Rough figures, taken from calculations and perturbed at random.

What does approximate r2SCAN give for the migration energy in the (0 0 1) plane of interstitial Al diffusion in bulk 2H-tungsten(IV) sulfide (+1 charge state) (remark: r2SCAN's barrier changed by -0.12 eV from the smaller supercell to the larger, so it may not be converged in the cell's size)? about 1.3 eV.
Entry for C on Ge's site next to S on Ge's site in diamond-cubic Ge (Fd-3m): approximate HSE06 E_b for neutral defects (positive means attraction) = about 0.61 eV.
Applied to S on P's site next to S on P's site in zinc-blende InP (F-43m), approximate r2SCAN gives the lowest energy found at a separation of 5.91 Å relative to the nearest-neighbor pair (charge state +2) as about -0.09 eV.
Going by approximate HSE06, the E_b for V_{Mo}′ + V_{Mo}′ → (V_{Mo}-V_{Mo})′′ (positive means attraction) for a Mo-site vacancy next to a Mo-site vacancy (VMo–VMo) in 2H-molybdenum(IV) sulfide (#194) (remark: v_Mo–v_Mo can rearrange into a lower defect) should be 2.37 eV.
For a Hf-for-La substitution next to a Sr-for-La substitution (HfLa–SrLa) in A-type lanthanum(III) oxide, approximate r2SCAN gives the E_b for Hf_{La}• + Sr_{La}′ → (Hf_{La}-Sr_{La})× (positive means attraction) as about 0.70 eV.
Within approximate HSE06, the 3D migration barrier for interstitial Cr diffusion in rhombohedral lanthanum aluminum oxide (+2 charge state, unpaired electrons: 4) comes to about 1.98 eV.
